| Formula | Symmetry | Theory | Result |
|---|---|---|---|
| Na$_{2}$CdSnSe$_{4}$ | I-4 | ML-r²SCAN and r²SCAN+rVV10 | static dielectric constant κ 7.9 |
| Al$_{3}$GaB$_{4}$N$_{8}$ | P2 | ML-r2SCAN | high-frequency relative permittivity 4.53 |
| Rb$_{4}$Ge$_{2}$Te$_{5}$Se | P-1 | ML-r²SCAN+rVV10 | direction-averaged phonon thermal conductivity of the isotopically pure crystal at 300 K from the Boltzmann transport equation with r2SCAN 0.283 W/m-K |
| Pm$_{2}$S | P4/mmm | ML-r²SCAN, quasi-harmonic to first order | mean linear thermal expansion coefficient at 300 K from r2SCAN 10.0 10⁻⁶/K |